Neural-network predictions for possibly hypothetical materials (not first-principles results).

1. TaAsSbSe glass (atomic ratio Ta:As:Sb:Se = 49:21:10:20): ML-r2SCAN+rVV10 (remark: a learned potential made the glass) formation energy -0.34 eV/atom
2. La8HfTi7Sb8 (space group P4/nmm): ML-r2SCAN bulk modulus 71 GPa
3. LaBO4 (space group C2/c), neutral lanthanum-site vacancy, lanthanum chemical potential at its upper limit: ML-r2SCAN formation energy 14.75 eV
4. Fr3Rb3CdCl8 (space group Ama2): ML-r2SCAN+rVV10 hole mass 8.2 m_e
5. Zr3Ir/6H-SiC(000-1) metal-semiconductor junction: ML-r2SCAN with HSE06 band edges (remark: this method failed a lab check) electron barrier 1.08 eV
6. Ce2MnC2 (space group P42/mnm): ML-r2SCAN bulk modulus 90 GPa
7. manganese metal (Mn) (space group Im-3m), Ge at infinite dilution: ML-r2SCAN heat of solution from its element -0.51 eV
8. Co4SiSb2 (space group P63/mmc): ML-PBEsol predicted band gap 0.00 eV